Formula & Space group & Theory & Result \\
\hline
HfZrCu2Te2Se12 & C2 & ML-r²SCAN+U & hole mass 1.0 mₑ \\
Cu3HfTa3O11 & P63/m & ML-r²SCAN+U & hole mass 5 mₑ \\
Mg$_2$CdF$_6$ & P4$_2$/mnm & ML-r²SCAN & hole mass 3.1 mₑ \\
C$_{17}$H$_{16}$N$_4$S & P$\bar{1}$ & ML-r²SCAN+rVV10 & hole mass 10 mₑ \\
ScIn$_7$O$_{12}$ & R$\bar{3}$ & ML-r²SCAN & hole mass 5 mₑ \\
Ca$_{16}$PtS$_{15}$ & Im$\bar{3}$m & ML-r²SCAN & hole mass 1.7 mₑ \\
K2SiSe3 & P-1 & ML-r²SCAN+rVV10 & hole mass 2.8 mₑ \\
K$_8$RbInBi$_2$As$_2$ & R3 & ML-r²SCAN+rVV10 & hole mass 5 mₑ \\
Te$_8$H$_{12}$O$_4$S & P2$_1$ & ML-r²SCAN+rVV10 & hole mass 1.0 mₑ \\
LiBa$_2$ReO$_6$ & Fm$\bar{3}$m & ML-r²SCAN & hole mass 2.9 mₑ \\
Ca2OSe & P-1 & ML-r²SCAN & hole mass 1.2 mₑ \\
Cu$_2$PtIn$_2$S$_5$ & Cm & ML-HSE06+SOC & hole mass 0.8 mₑ \\
BaLu$_8$CoSi$_6$O$_{26}$ & P1 & ML-r²SCAN+U & hole mass 20 mₑ \\
CaAu2F8 & I-4 & ML-r²SCAN & hole mass 13 mₑ \\
Ga$_3$AsS$_2$Se & Cm & ML-r²SCAN+rVV10 & hole mass 0.7 mₑ \\
PbBiO2(IO3) & Aem2 & ML-r²SCAN+rVV10 & hole mass 2.4 mₑ \\
Sr$_4$V$_2$O$_9$ & P$\bar{3}$c1 & ML-r²SCAN & hole mass 8 mₑ \\
Rb2CeSe3 & C2/m & ML-r²SCAN+rVV10 & hole mass 4 mₑ \\
BeInAsS & R3m & ML-r²SCAN+rVV10 & hole mass 0.4 mₑ \\
La$_2$CuNiO$_8$ & P$\bar{1}$ & ML-r²SCAN & hole mass 3.1 mₑ \\
Cs$_2$Ti$_2$ZnTe$_{10}$Pd$_4$ & Imm2 & ML-r²SCAN+rVV10 & hole mass 0.9 mₑ \\
Zr2SiO6 & P21/c & ML-r²SCAN & hole mass 4 mₑ \\
ZnAl$_2$H$_2$F$_6$ & P$\bar{3}$m1 & ML-r²SCAN+rVV10 & hole mass 5 mₑ \\
Pr(CN$_2$)F & Cmcm & ML-r²SCAN & hole mass 1.0 mₑ \\
chromium tantalate & I4$_1$md & ML-r²SCAN+U & hole mass 5 mₑ \\
C$_{12}$H$_{14}$O$_5$S & P$\bar{1}$ & ML-r²SCAN & hole mass 9 mₑ \\
Ag$_2$NiGeS$_4$ & I$\bar{4}$2m & ML-r²SCAN & hole mass 1.3 mₑ \\
Na2PtS2 & Cmc21 & ML-r²SCAN & hole mass 1.8 mₑ \\
hafnium germanate & I4$_1$/amd & ML-r²SCAN, averaged at 300 K, over all directions & mean hole effective mass m$_h$* 2.7 mₑ \\
(NH$_4$)$_2$Zn$_3$(SO$_4$)$_3$(OH)$_2$·2H$_2$O & Cmc2$_1$ & ML-r²SCAN+rVV10 & hole mass 13 mₑ \\
Cs$_3$TlO$_2$ & Pmmn & ML-r²SCAN+rVV10 & hole mass 2.3 mₑ \\
RbMoOBr4 & C2 & ML-r²SCAN+U+rVV10 & hole mass 3 mₑ \\